* In2Ag3SbP4Se18S2 (P312, No. 149): ML-r2SCAN+rVV10 mean κ_lat at room temperature with no phonon–isotope scattering (r2SCAN phonon BTE) 0.40 W m-1 K-1
* (0001)-oriented Ti2Ge surface (P-62m, No. 189): ML-r2SCAN meta-GGA surface energy per unit area 2.05 J m⁻²
* Pd (Fm-3m, No. 225), dilute Ir impurity: ML-r2SCAN meta-GGA solution enthalpy referenced to the pure solute element 0.46 eV
* Nb6Cr2WC (P3m1): ML-r2SCAN meta-GGA ΔEf -0.05 eV/atom
* Cs2K2Na2Cu3Br3O3 (P21/c, No. 14), oxygen self-interstitial: ML-r2SCAN with HSE06 band edges (remark: further charges may be stable) charge-state transition level (+/0) referenced to the VBM 0.30 eV
* P42/mnm TiO2(101) on P3121 Se(10-10): ML-r2SCAN+rVV10 with HSE06 band edges hole barrier from TiO2 into Se -1.70 eV
* KP20PbAu2S (Pnma, No. 62): ML-r2SCAN+rVV10 ΔEf -0.13 eV/atom
* Ca3LaAl2Ni32 (R-3), neutral La vacancy, La-rich: ML-r2SCAN meta-GGA E_f 4.67 eV
* YCuTeS (P3m1), (11-20) surface: ML-r2SCAN+rVV10 surface energy per unit area 0.73 J m⁻²
* bilayer TlNH3F3: ML-r2SCAN+rVV10 (remark: this method failed a lab check) energy per unit area required to separate the layers 0.520 J m⁻²
* LaRh2 on AlGaN2(0001): ML-r2SCAN with HSE06 band edges (remark: this method failed a lab check) barrier height ΦBn 1.37 eV
* AlAs0.6875P0.3125/Si0.5Ge0.5 on Al0.125Ga0.875As(001): ML-HSE06 + spin-orbit coupling (remark: this method failed a lab check) electron barrier from AlAs0.6875P0.3125 into Si0.5Ge0.5 -0.06 eV
* Ca(110) (Fm-3m)/Zr(0001) (P63/mmc): ML-r2SCAN+rVV10 (remark: this method failed a lab check) work per unit area to separate the interface into two free surfaces 1.79 J m⁻²
* CaAcReO6 (P312, No. 149): ML-r2SCAN meta-GGA B0 110 GPa
* Au2Pb contact on AlN(10-10): ML-r2SCAN meta-GGA interface energy 1.74 J m⁻²
* YPd5Ag2 (P4/mmm): ML-r2SCAN meta-GGA predicted bandgap 0.00 eV